Machine-learning estimates:

ML-r2SCAN+rVV10 run on Si0.81Zn0.19O1.81 glass (remark: a learned potential made the glass) finished: Young's modulus = 61 GPa
ML-r2SCAN+rVV10 run on amorphous Si38Te54Se8 (remark: a learned potential made the glass) finished: Young's modulus = 18.4 GPa
ML-r2SCAN+rVV10 run on Al0.87Ga0.13O1.5 glass (remark: a learned potential made the glass) finished: Young's modulus = 158 GPa
ML-r2SCAN+rVV10 run on amorphous P57Si30Fe13 oxide (remark: a learned potential made the glass) finished: Young's modulus = 59 GPa
ML-r2SCAN+rVV10 run on Si0.43Al0.3Ca0.27OxNy glass (N/(N+O) = 0.16) (remark: a learned potential made the glass) finished: Young's modulus = 99 GPa
ML-r2SCAN+rVV10 run on In0.58Zn0.3Ga0.12O1.35 glass (remark: a learned potential made the glass) finished: Young's modulus = 105 GPa
ML-r2SCAN+rVV10 run on amorphous Ge9Se65Te26 (remark: a learned potential made the glass) finished: Young's modulus = 14.9 GPa
ML-r2SCAN run on glassy Ir28Ni32P29Ta11 (remark: a learned potential made the glass; the modulus is about 15% above a fully relaxed glass's) finished: Young's modulus = 142 GPa
ML-r2SCAN+rVV10 run on Zn0.57B0.22Ti0.17Ta0.04O1.34 glass (remark: a learned potential made the glass) finished: Young's modulus = 89 GPa
ML-r2SCAN run on glassy Al11Nb8Ti12Zr69 (remark: a learned potential made the glass; the modulus is about 15% above a fully relaxed glass's) finished: Young's modulus = 76 GPa
ML-r2SCAN+rVV10 run on As49C51 glass (1.868 g/cc) (remark: a learned potential made the glass) finished: Young's modulus = 72 GPa
ML-r2SCAN+rVV10 run on amorphous W19Te56S25 (remark: a learned potential made the glass) finished: Young's modulus = 25.5 GPa